Within ML-r2SCAN+rVV10, monoclinic PtN4H6O4 in C2/m is found to have a CBM effective mass of 2.3 m_e.